At the ML-r²SCANh level, orthorhombic LiAlSb$_{2}$ (Pca2$_{1}$) shows an ε(0) of 18.8.